Formula	Symmetry	System	Method	Remark	Result
La$_{2}$Ni$_{6}$O$_{9}$	R-3, rhombohedral	-	ML-HSE06	-	formation energy from the elements -1.88 eV per atom
LaMnO$_{8}$P$_{2}$	C2/m, monoclinic	-	ML-r²SCAN+U	-	average electron effective mass 6.9 mₑ
MoTcZr$_{2}$	Fm-3m, cubic	-	ML-r²SCAN	-	rigidity modulus 41.2 GPa
amorphous Sb59Zn22Ge19 oxide	-	-	ML-r²SCAN	a learned potential made the glass	static relative permittivity ε$_{r}$ 13.3
monoclinic Ta$_{2}$Se$_{3}$(10-1)/cubic InP(110) junction	-	-	ML-r²SCAN+rVV10	this method failed a lab check	interface separation energy 0.36 J m-2
rubidium indium diselenide	I-42d, tetragonal	ytterbium substitutional on rubidium (Yb$_{\mathrm{Rb}}$), growth conditions most conducive to defect formation	ML-r²SCAN+rVV10 with HSE06 band edges	further charges may be stable	defect formation enthalpy with the Fermi energy at midgap 0.49 eV
C15 PrPt$_{2}$(100) on top of hexagonal BeO(11-20)	-	-	ML-r²SCAN+rVV10 with HSE06 band edges	this method failed a lab check; 4f levels left out	φ$_{Bn}$ 4.83 eV
Au$_{2}$Cl$_{4}$F$_{4}$Ni	Imm2, orthorhombic	-	ML-HSE06	-	optical dielectric constant 3.31
Hg$_{0.375}$Cd$_{0.625}$S/GaAs$_{0.0625}$Sb$_{0.9375}$, strained to In$_{0.625}$Al$_{0.375}$As (001)	-	-	ML-HSE06 + spin-orbit coupling	this method failed a lab check	barrier height for electrons going from Hg$_{0.375}$Cd$_{0.625}$S to GaAs$_{0.0625}$Sb$_{0.9375}$ 0.99 eV
potassium carbonate	C2/c, monoclinic	-	ML-r²SCAN	-	high-frequency dielectric constant ε$_{∞}$ (r2SCAN) 2.29
GaPt3Hg4	P4/mmm	-	ML-PBEsol	-	formation energy from the elements -0.08 eV per atom
Br$_{6}$CsScSr	P-31c, trigonal	bromine vacancy (V$_{\mathrm{Br}}$)	ML-r²SCAN+rVV10 with HSE06 band edges	further charges may be stable	(0/-1) charge transition level above the VBM 4.52 eV
Bi$_{2}$Pb$_{2}$STe$_{4}$(10-10) surface	P-3m1, trigonal	from the bulk band edges	ML-HSE06	-	VBM depth below vacuum 4.96 eV
AlSi3N5	P21	-	ML-r²SCAN	-	rigidity modulus 131 GPa
TmCrO3	Pnma	(121) surface	ML-r²SCAN	4f levels left out	VBM depth below vacuum 5.14 eV
GaNi$_{3}$Si$_{2}$(10-11) surface	P6/mmm, hexagonal	-	ML-r²SCAN	-	surface energy σ 1.75 J m-2
amorphous Si45Mg44Tb11 oxide	-	-	ML-HSE06	a learned potential made the glass	predicted bandgap with tail states 5.46 eV
MgSe0.8125Te0.1875/In0.875Al0.125P on GaAs(001)	-	-	ML-HSE06 + spin-orbit coupling	this method failed a lab check	barrier height for holes going from MgSe$_{0.8125}$Te$_{0.1875}$ to In$_{0.875}$Al$_{0.125}$P -0.65 eV
Ag$_{2}$AlCu$_{2}$Hf	I422, tetragonal	-	ML-rev-vdW-DF2	-	formation energy from the elements -0.11 eV per atom
NiTeTm	F-43m, cubic	-	ML-r²SCAN+rVV10	-	rigidity modulus 42.3 GPa
film of cubic SrS(100) on zircon-type ZrSiO$_{4}$(100)	-	-	ML-r²SCAN+rVV10 with HSE06 band edges	-	barrier height for holes going from SrS to ZrSiO$_{4}$ 2.87 eV
Ir$_{2}$Sb$_{2}$ScTa(010) surface	Pmn2$_{1}$, orthorhombic	from the bulk band edges	ML-r²SCAN	-	VBM depth below vacuum 4.00 eV
C$_{2}$GaTa$_{5}$(010) surface	Immm, orthorhombic	-	ML-r²SCAN	-	work function Φ 3.86 eV
MgSi2P	P42/nmc	-	ML-r²SCAN	-	static relative permittivity 11.7